Crystal; Space group; Method; Predicted onset above band gap [eV]
rhombohedral AsO4Pu; R-3m; ML-r2SCAN shifted to the HSE06 gap; 0.06